Values estimated by a neural network for materials that may not exist.

Within ML-HSE06+SOC, the Ge0.15625Si0.84375/In0.375Al0.5625Ga0.0625As heterojunction, coherently strained to (001)-oriented In0.625Al0.375As (remark: this method failed a lab check) is found to have a conduction band discontinuity ΔEc (positive if higher in In0.375Al0.5625Ga0.0625As) of 0.69 eV.
Within ML-DFT-r2SCAN, melt-quenched amorphous Fe67Co23P10 (at.%) (remark: a learned potential made the glass) is found to have a formation energy of -0.02 eV/atom.
(Be,Lu)Ox-inserted amorphous SiO2/HfO2 (inserted cations: 75% Be, 25% Lu) was studied in ML-DFT-r2SCAN (remark: a learned potential made the glass; this method failed a lab check; the HfO2 is largely crystalline), where its shift in threshold voltage equals -0.034 V.
rhombohedral ZnPdF6(01-12)/trigonal BaMg2Sb2(0001) was studied in ML-r²SCAN+rVV10 with HSE06 band edges, where its valence band discontinuity ΔEv (positive if higher in ZnPdF6) equals -3.05 eV.
Within ML-r²SCAN+rVV10 with HSE06 band edges, Cu(111)/monolayer ZrNCl (remark: this method failed a lab check) is found to have a barrier height ΦBn of 0.20 eV.
amorphous La30Te45S25 was studied in ML-r²SCAN+rVV10 (remark: a learned potential made the glass), where its material density equals 5.64 g/cm³.
Within ML-r²SCAN+rVV10, glassy Hf0.61Al0.39O1.523N0.188 (remark: a learned potential made the glass) is found to have an elastic modulus of 159 GPa.
Within ML-DFT-r2SCAN, glassy (SiO2)0.601(Sc2O3)0.156(MgO)0.243 (remark: a learned potential made the glass) is found to have a formation energy of -3.12 eV/atom.
glassy Si0.78B0.22O0.793N0.732 was studied in ML-DFT-r2SCAN (remark: a learned potential made the glass), where its static dielectric constant ε0 equals 5.53.
Within an ML model of a learned potential, glassy (Al2O3)0.302(Sc2O3)0.248(SiO2)0.45 is found to have a mass density ρm of 2.96 g/cm³.
Within ML-DFT-r2SCAN, a neutral vacancy on the Y sublattice in Co2YAl in Fm-3m (Y-rich) is found to have an E_form of 2.03 eV.
K6CaHfAs6Pb3O21 in C2/m was studied in ML-DFT-r2SCAN, where its effective mass of holes equals 3.3 m₀.
LaYScCo2Si6 in P4mm was studied in ML-DFT-r2SCAN, where its plasma energy ħω_p equals 3.68 eV.
Within ML-DFT-r2SCAN, RaZn2F6 in P-31m is found to have an E_f of -3.09 eV/atom.
Rb4LiSc2CuP4 in I222 was studied in ML-r²SCAN and r²SCAN+rVV10, where its ε(0) equals 11.4.
Y9TlIn2As6P6 in R3m was studied in ML-DFT-r2SCAN, where its E_f equals -1.38 eV/atom.